To the reader: each result here is what a machine-learned model estimates the named functional would give, not a calculation or measurement. Some random noise has been added.

According to ML-HSE06, the binding energy (positive if they attract) (between neutral defects) for the vacancy–Nb complex (V_Zn–Nb_i) in zinc-blende ZnSe (F-43m, cubic) equals 5.1 eV.
For reference, the ML-HSE06 binding energy for neutral pair from neutral constituents (positive means attraction) for the B-Bi pair (B_i–Bi_O) in zinc oxide (ZnO) is about 1.21 eV.
ML-HSE06 puts the binding energy (positive if they attract) (between neutral defects) for N in an interstitial position next to a Se substitutional on O (N_i–Se_O) in rutile germania at 1.7 eV.
The ML-HSE06 value of the binding energy of the complex for neutral pair from neutral constituents (positive if bound) for the C interstitial next to an As dopant on a Hf site in HZO (Pc, ordered alloy phase) is about 4.2 eV.
The table lists the ML-HSE06 complex binding energy (sum of the two neutral formation energies minus that of the neutral pair) for ML MoSe$_{2}$ with P substituting for Se sitting right next to Co at a site normally held by Mo as 1.1 eV.
Note that the ML-HSE06 binding energy (positive if they attract) (between neutral defects) for Br on O's site next to interstitial O in ZrSiO4 (I41/amd) is about 2.94 eV.
Next is a pair made of a missing Te atom and the Al interstitial (v_Te–Al_i) in CdTe, where ML-HSE06 puts the complex binding energy (neutral pair from neutral constituents, isolated defects minus complex) at 1.8 eV.
The value we adopt for the ML-HSE06 E_b (neutral defects, positive = bound) of the Te_O-Mo_i associate in α-quartz germanium oxide (P3_121, trigonal) is -0.92 eV.
ML-HSE06 predicts the binding energy (positive if they attract) (between neutral defects) for the (Zr_i + Fe_i) complex in bixbyite indium sesquioxide (Ia-3) to be -0.4 eV.
The binding energy Eb (positive means attraction) for neutral pair from neutral constituents obtained with ML-HSE06 for the complex formed by a vacancy on the O sublattice and substitutional Ta on the Ti site in rutile TiO₂ is -0.5 eV.
